Estimated by a model fitted to DFT

| Compound | Space group | Case | Theory | Result |
|---|---|---|---|---|
| 4H-carborundum | - | oxygen-selenium pair (OC–SeSi) | ML-HSE | E_b (Fermi energy at the valence band edge, positive means attraction) -1.81 eV |
| 2H-tungsten(IV) selenide | - | oxygen-tin pair (OSe–SnW) | surrogate HSE | E_b (O_{Se}[0] + Sn_{W}[2−] → (O_{Se}–Sn_{W})[2−], positive means attraction) 0.3 eV |
| wurtzite gallium(III) nitride | - | vacancy-beryllium pair (V_{Ga}–Beᵢ) | ML-predicted HSE | E_b (V_{Ga}[0] + Beᵢ[2+] → (V_{Ga}–Beᵢ)[2+], positive means attraction) 2.1 eV |
| 3C-gallium(III) phosphide | - | oxygen-scandium pair (OP–ScGa) | estimated HSE | E_b (O_{P}[0] + Sc_{Ga}[0] → (O_{P}–Sc_{Ga})[0], positive means attraction) 0.8 eV |
| θ-Al2O3 | C2/m | Sc on Al's site next to Zn on Al's site | ML-estimated HSE | E_b (Sc_{Al}[0] + Zn_{Al}[−] → (Sc_{Al}–Zn_{Al})[−], positive means attraction) 0.07 eV |
| zincblende SiGe | - | phosphorus-sulfur pair (PGe–SGe), an ordered alloy | estimated HSE | E_b (Fermi energy at the conduction band edge, positive means attraction) 0.46 eV |
| cubic boron monoarsenide | F4̄3m, #216 | germanium-fluorine pair (Ge_{B}–Fᵢ) | ML-predicted HSE | E_b (Ge_{B}[+] + Fᵢ[−] → (Ge_{B}–Fᵢ)[0], positive means attraction) 0.62 eV |
| zincblende gallium(III) antimonide | - | germanium substituting for gallium next to vanadium at an interstitial site | estimated HSE | E_b (Ge_{Ga}[+] + vanadiumᵢ[+] → (Ge_{Ga}–vanadiumᵢ)[2+], positive means attraction) -0.17 eV |
| indium gallium zinc oxide | P2/m, #10 | antimony-antimony pair (SbGa–SbZn), an ordered alloy | ML-predicted HSE | E_b (Sb_{Ga}[2+] + Sb_{Zn}[+] + e⁻ → (Sb_{Ga}–Sb_{Zn})[2+], positive means attraction) -0.39 eV |
| wurtzite AlN | P63mc | Br on N's site next to Lu on Al's site | estimated HSE | E_b (Fermi energy at mid-gap, positive means attraction) 0.17 eV |
| monoclinic gallia | - | aluminum-strontium pair (AlGa–SrGa) | ML-HSE | E_b (Al_{Ga}[0] + Sr_{Ga}[+] → (Al_{Ga}–Sr_{Ga})[+], positive means attraction) 0.17 eV |
| diamond cubic elemental silicon | - | selenium-manganese pair (Se_{Si}–Mnᵢ) | ML-HSE | E_b (neutral defects, positive means attraction) 1.05 eV |